{"compound": "MgRh4S8", "space_group": "No. 216", "method": "ML-r2SCAN meta-GGA", "C11 [GPa]": 107}
{"compound": "Cu2MnSiO4", "space_group": "No. 121", "method": "ML-r2SCAN+U and HSE06", "C11 [GPa]": 178}
{"compound": "Sc2MgZrP", "space_group": "No. 123", "method": "ML-r2SCAN meta-GGA", "C11 [GPa]": 156}
{"compound": "Ni3Cd2Al2", "space_group": "No. 139", "method": "ML-r2SCAN meta-GGA", "C11 [GPa]": 190}
{"compound": "Hf2TiNbO", "space_group": "P4/mmm", "method": "ML-r2SCAN meta-GGA", "C11 [GPa]": 257}
{"compound": "La2Li3IrSi4", "space_group": "No. 115", "method": "ML-r2SCAN meta-GGA", "C11 [GPa]": 148}
{"compound": "Hf5TaOs4", "space_group": "No. 123", "method": "ML-r2SCAN meta-GGA", "C11 [GPa]": 391}
{"compound": "WRu3B2", "space_group": "No. 26", "method": "ML-r2SCAN meta-GGA", "C11 [GPa]": 538}
{"compound": "NaSi", "space_group": "I41/acd", "method": "ML-r2SCAN meta-GGA", "C11 [GPa]": 51}
{"compound": "Na2Sn(OLi)6", "space_group": "No. 221", "method": "ML-r2SCAN+rVV10", "C11 [GPa]": 163}
{"compound": "Ca2RhAl3", "space_group": "No. 194", "method": "ML-r2SCAN meta-GGA", "C11 [GPa]": 133}
{"compound": "Mg5In5Ni2", "space_group": "No. 12", "method": "ML-r2SCAN meta-GGA", "C11 [GPa]": 88}